Machine-learning estimates, not calculations

ML-r²SCAN+rVV10 gives the Sc(0001)/Zr-terminated Zr2SnC(0001) interface (remark: this method has passed no lab check, and failed one on pairs that react) a work of separation (WoS) of 3.03 J m⁻². ML-r²SCAN+rVV10 gives a Fm-3m Rh2P(100)/I-4m2 KGa3(112) stack (remark: this method failed a lab check: work of separation) a work of interfacial separation of 3.52 J m⁻². ML-r²SCAN+rVV10 gives Pmmn Ag3Sn(100) on Fm-3m Tl2PtCl6(111) (remark: this method failed a lab check: work of separation) a work of interfacial separation of 0.61 J m⁻². ML-r²SCAN+rVV10 gives a Cmcm YGe(111)/P213 RuSi(110) stack (remark: this method failed a lab check: work of separation) a work of interfacial separation of 2.67 J m⁻². ML-r²SCAN+rVV10 predicts that a P6/mmm TiB2(10-11)/P212121 Ag2SiO3(001) stack (remark: this method failed a lab check: work of separation) has a work of interfacial separation of 2.68 J m⁻². ML-r²SCAN+rVV10 gives a Pm-3m TmAu(100)/P42/mnm RuO2(100) stack a work of interfacial separation of 4.65 J m⁻². ML-r²SCAN+rVV10 gives a Cmcm NbB(010)/P-6m2 WC(10-10) stack a work of interfacial separation of 5.42 J m⁻². ML-r²SCAN+rVV10 predicts that a Pm-3m Ca3SnO(100)/Pnma NdBO3(101) stack has a work of interfacial separation of 1.23 J m⁻². ML-r²SCAN+rVV10 gives an I41/amd Mo2N(001)/I4/mcm Mo2B(211) stack a work of interfacial separation of 4.06 J m⁻². ML-r²SCAN+rVV10 gives a P-4m2 AlInAs2(001) [zincblende (100)]/P4/nmm SmSF(001) stack a work of interfacial separation of 0.42 J m⁻². ML-r²SCAN+rVV10 predicts that Fm-3m CoSi2(110) on P63/mmc Ta4AlC3(0001) has a work of interfacial separation of 4.55 J m⁻². ML-r²SCAN+rVV10 gives I4/mmm NbPd3(001) on Cmcm Pd3Te2(010) a work of interfacial separation of 3.37 J m⁻². ML-r²SCAN+rVV10 gives a P-3m1 ZrTe2(0001)/Pm-3m TiIr3(111) stack a work of interfacial separation of 1.44 J m⁻². ML-r²SCAN+rVV10 gives a Pm-3m FeNi3(100)/P63/mmc TiSe(10-10) stack a work of interfacial separation of 3.28 J m⁻². ML-r²SCAN+rVV10 predicts that Cmcm YSi(111) on Pnma K2SO4(001) (remark: this method failed a lab check: work of separation) has a work of interfacial separation of 0.42 J m⁻². ML-r²SCAN+rVV10 gives Cmcm ScGe(001) on C2/m As2Te3(001) (remark: this method failed a lab check: work of separation) a work of interfacial separation of 1.1 J m⁻². ML-r²SCAN+rVV10 gives a Fm-3m Rh2P(111)/Fd-3m Si(111) stack (remark: this method failed a lab check: work of separation) a work of interfacial separation of 3.01 J m⁻². ML-r²SCAN+rVV10 gives a Pm-3m Pd3Sn(111)/P63/mmc Tc(10-11) stack a work of interfacial separation of 4.28 J m⁻². ML-r²SCAN+rVV10 predicts that a Pm-3m TbHg(110)/R-3m Ca2AsI(10-14) stack (remark: this method failed a lab check: work of separation) has a work of interfacial separation of 1 J m⁻². ML-r²SCAN+rVV10 predicts that a Fm-3m ZrN(100)/Pnma BaCl2(100) stack (remark: this method failed a lab check: work of separation) has a work of interfacial separation of 0.59 J m⁻². ML-r²SCAN+rVV10 predicts that a Pa-3 MgSe2(100)/Fm-3m KCl(100) stack has a work of interfacial separation of 0.3 J m⁻². ML-r²SCAN+rVV10 predicts that the Pt(111)/CoSi(001) interface (remark: this method has passed no lab check, and failed one on pairs that react) has a work of separation (WoS) of 3.82 J m⁻². ML-r²SCAN+rVV10 predicts that the Ca(111)/Sr-terminated SrZrO3(010) interface (remark: this method failed a lab check: a work of adhesion's change between two substrates) has a work of separation (WoS) of 0.83 J m⁻². ML-r²SCAN+rVV10 gives a Pm-3m FeNi3(111)/Pmmn TaNi3(001) stack a work of interfacial separation of 4.79 J m⁻². ML-r²SCAN+rVV10 gives the Al3Sc(111)/Pd2Si(11−21) interface (remark: this method has passed no lab check, and failed one on pairs that react) a work of separation (WoS) of 2.85 J m⁻². ML-r²SCAN+rVV10 gives Pm-3m NdZn(110) on Pm-3m SmRh(110) a work of interfacial separation of 2.31 J m⁻². ML-r²SCAN+rVV10 predicts that a Pm-3m TaIr3(111)/I4/mmm Y2BiO2(001) stack has a work of interfacial separation of 3.33 J m⁻². ML-r²SCAN+rVV10 gives a Pn-3m Cu2O(111)/P212121 GeF2(101) stack a work of interfacial separation of 0.77 J m⁻². ML-r²SCAN+rVV10 gives a Pm-3m TlBr(100)/Fm-3m Cs2TeBr6(100) stack a work of interfacial separation of 0.2 J m⁻². ML-r²SCAN+rVV10 predicts that a P63/mmc Ti(10-11)/Pm-3m TiRu(100) stack has a work of interfacial separation of 5.76 J m⁻². ML-r²SCAN+rVV10 predicts that an I4/m Ti5Te4(100)/Fm-3m AcH2(110) stack has a work of interfacial separation of 0.73 J m⁻². ML-r²SCAN+rVV10 gives a Fm-3m Pd(111)/Pnma Pd3B(001) stack a work of interfacial separation of 3.32 J m⁻².